Zr-terminated ZrB2(0001) covered by Pd(111)
functional: ML-r2SCAN+rVV10
remark: this method failed a lab check
work of separation: 5.5 J m⁻²